formula, space group, functional, result
Pd4MoIn, C2/m, ML-DFT-r2SCAN, absorption of a small sphere in water (400 to 700 nm) 12.0 μm²/μm³
Sc4IrBi2, R-3m, ML-DFT-r2SCAN, interband ε2 (1 eV) 17.0